{"compound": "CsLiPuTe3", "space_group": "Cmcm", "method": "ML-HSE06", "estimated energy gap [eV]": 0.59}
{"compound": "Ag2CsS3SeV", "space_group": "P1", "method": "ML-HSE06", "estimated energy gap [eV]": 1.61}
{"compound": "BaSr3Ca2Pb3", "space_group": "P21/c", "method": "ML-HSE06", "estimated energy gap [eV]": 0.52}
{"compound": "Ge3MoF9", "space_group": "Cc", "method": "ML-HSE06", "estimated energy gap [eV]": 4.24}
{"compound": "GaH14C12SN4", "space_group": "P-1", "method": "ML-HSE06", "estimated energy gap [eV]": 3.09}
{"compound": "CdCl2CsNO3", "space_group": "P63/mmc", "method": "ML-HSE06", "estimated energy gap [eV]": 5.29}
{"compound": "F6PmSm", "space_group": "Fmm2", "method": "ML-HSE06", "remark": "4f levels left out", "estimated energy gap [eV]": 9.57}
{"compound": "GePr10Rh2Sn6Y6", "space_group": "Immm", "method": "ML-HSE06", "remark": "4f levels left out", "estimated energy gap [eV]": 0.00}
{"compound": "As4Br24Cs3FrSn4", "space_group": "P312", "method": "ML-HSE06", "estimated energy gap [eV]": 2.39}
{"compound": "Sr2V3O9", "space_group": "Cc", "method": "ML-HSE06", "estimated energy gap [eV]": 3.02}
{"compound": "Cl6CoMnTl2", "space_group": "P21", "method": "ML-HSE06", "estimated energy gap [eV]": 3.71}
{"compound": "K2MoO4", "space_group": "C2/m", "method": "ML-HSE06", "estimated energy gap [eV]": 6.01}